# Predictions of a model fitted to DFT for possibly hypothetical materials (not simulated directly)

ML-r²SCAN run on yttrium titanium cobalt oxide (YTiCoO₅) (Pbam), (100)-oriented surface finished: ionization potential = 5.40 eV
ML-r²SCAN+rVV10 run on BiHfO₃F (P1̄), (010)-oriented surface finished: ionization potential = 6.45 eV
ML-r²SCAN run on La3TiO4Cl5 (Pnma), (010) surface finished: ionization potential = 7.61 eV
ML-r²SCAN run on barium iron sulfide (BaFe₂S₄) (Cccm), (001)-oriented surface finished: ionization potential = 4.58 eV
ML-r²SCAN run on Sr₅Se₂S₂O (P4/mmm), (102)-oriented surface finished: ionization potential = 4.06 eV
ML-r²SCAN run on Tl₄Sn₂NbPO₁₃ (P2₁), (001)-oriented surface finished: ionization potential = 6.22 eV
ML-r²SCAN+rVV10 run on LiGa4P3TeS (R3m), (11-20) surface finished: ionization potential = 5.25 eV
ML-r²SCAN+rVV10 run on gallium iron oxide (GaFeO₃) (P6₃/mmc), (101̄0)-oriented surface finished: ionization potential = 5.80 eV